Values estimated by a neural network for real and hypothetical materials (not first-principles results):

formula	space group	case	method	remark	result
Hf(SiN2)2	Pbcn	-	ML-r2SCAN meta-GGA	-	mean lattice thermal conductivity with one isotope of each element at 300 K by the Boltzmann equation in r2SCAN 17.3 W/(m K)
orthorhombic ScAlN2 (010) [wurtzite (10-10)]/cubic FeSi (100) interface	-	-	ML-r²SCAN+rVV10 with HSE06 band edges	-	valence offset (film less substrate) -1.55 eV
K3TlTe2O6	P3	(10-10) facet	ML-r²SCAN+rVV10	-	ionization potential 4.62 eV
Sc5Lu15Rb12K8S40	R-3m	-	ML-r²SCAN+rVV10	-	hole mass 1.05 m_e
amorphous B49Si42P5Mg4 oxide	-	-	ML-r²SCAN+rVV10	a learned potential made the glass	density 2.07 g/cm³
Co7Ag2Sb8I6	P321	-	ML-r²SCAN+rVV10	-	estimated band gap 0.00 eV
Ni2MnC8N8	I4/mcm	-	ML-HSE06 hybrid DFT	-	electronic permittivity 2.71
Hf (0001) on top of Re-terminated ReB2 (0001)	-	-	ML-r²SCAN+rVV10	this method failed a lab check	work of separation 5.11 J/m²
Pb (001) on top of Mg2SiO4 (100)	-	-	ML-r²SCAN+rVV10 with HSE06 band edges	-	electron barrier 3.59 eV
IrIn3Te2	C2/m	-	ML-r²SCAN+rVV10	-	shear modulus 24.0 GPa
monolayer ZrS2/1T-TaS2 interface	-	-	ML-r²SCAN+rVV10	-	unrelaxed work of separation 0.25 J/m²
HgTeS3	P-1	(1 0 -1) facet	ML-r²SCAN+rVV10	-	ionization potential 5.81 eV
cubic BaSe (100)/cubic Si (100) interface, lattice match 3	-	-	ML-r²SCAN+rVV10 with HSE06 band edges	-	valence offset (film less substrate) -1.59 eV
tetragonal SnO (001)/cubic PdCu3 (100), lattice match 2	-	-	ML-r²SCAN+rVV10	this method failed a lab check	work of separation 1.73 J/m²
La24MgGa13Co4Sn6	P4/mmm	-	ML-r2SCAN meta-GGA	-	estimated band gap 0.00 eV
CdSr3O4	Pm-3m	(1 1 1) facet, from the bulk band edges	ML-r²SCAN+U	-	ionization potential 3.10 eV
B3AsP2	Imm2	(4 1 1) facet	ML-r²SCAN+rVV10	-	surface energy 2.17 J/m2
NiMn5O10B2	Pmc2_1	-	ML-r²SCAN+U	-	hole mass 5.2 m_e
monoclinic La2Si2O7 (011)/cubic PbTe (100) interface	-	-	ML-r²SCAN+rVV10 with HSE06 band edges	-	valence offset (film less substrate) -2.46 eV
Cu2GaSr2O	P-31c	-	ML-r2SCAN meta-GGA	-	plasma frequency 3.89 eV
Pa2NaRbB4O12	P-1	-	ML-r2SCAN meta-GGA	-	hole mass 4.3 m_e
GaAlP (Ga content 62.5%)/In0.5Al0.5As0.875Sb0.125 (substrate: GaAs0.625Sb0.375(001))	-	-	ML-HSE06 with spin–orbit coupling	this method failed a lab check	hole barrier from the first layer into the second -0.30 eV
CaY2Se4	P2/m	-	ML-r2SCAN meta-GGA	-	hole mass 0.73 m_e
C6H12SeAu3	R3m	-	ML-r²SCAN+rVV10	-	hole mass 1.45 m_e
Al2BeTeO3	P1	-	ML-r²SCAN+rVV10	-	bulk modulus 92 GPa
amorphous Sc0.6Sr0.4O0.79N0.34 deposited on InGaAs2	-	-	ML-r²SCAN with hybrid band edges	a learned potential made the glass; this method failed a lab check	electron barrier 2.06 eV
indium-arsenic-sulfur glass (47 at.% In, 32 at.% As and 21 at.% S)	-	-	ML-r²SCAN with HSE06's shift	a learned potential made the glass; this method failed a lab check	estimated Tauc gap 0.65 eV
V2C/3C-SiC (001) contact	-	-	ML-r2SCAN meta-GGA	-	interface energy 2.50 J/m²
amorphous Ta55Si33Hf12 oxide	-	-	ML-r²SCAN+rVV10	a learned potential made the glass	formation energy -3.07 eV/atom
amorphous Sn41La21Al21W17 oxide	-	-	ML-r²SCAN with HSE06's shift	a learned potential made the glass; this method failed a lab check	estimated Tauc gap 4.02 eV
InAsP (P content 68.75%)/In0.5Al0.125Ga0.375As (substrate: AlAs0.5Sb0.5(001))	-	-	ML-HSE06 with spin–orbit coupling	this method failed a lab check	electron barrier from the first layer into the second -0.05 eV
UMn2CdO6	R3	-	ML-r²SCAN+rVV10	-	estimated band gap 0.94 eV